Estimated by a model fitted to DFT

Compound, Method, Remark, Work of separation [J/m²]
P-3m1 HfTe2(0001)/Pbcn MgTe2O5(001) interface, ML-r²SCAN+rVV10, this method failed a lab check: work of separation, 0.24
P63/mmc Ru2B3(10-12)/R-3m NaTmS2(0001) interface, ML-r²SCAN+rVV10, this method failed a lab check: work of separation, 1.18
Pm-3m LaB6(111)/Pmmn Cu3Ge(100) interface, ML-r²SCAN+rVV10, -, 1.69
I4/mmm Pt2Si(101)/Pnma Nb2C(100) interface, ML-r²SCAN+rVV10, -, 3.6
Pm-3m VRh3(111)/P6/mmm ScB2(11-20) interface, ML-r²SCAN+rVV10, -, 4.45
Pnma P2O5(100) on R-3m B(11-20), ML-r²SCAN+rVV10, -, 1.17
Pm-3n V3Sb(110)/P-4m2 AlInP2(100) [zincblende (110)] interface, ML-r²SCAN+rVV10, this method failed a lab check: work of separation, 3.71
Pm-3m Cu3Au(111)/P-6m2 WN(0001) interface, ML-r²SCAN+rVV10, -, 4.24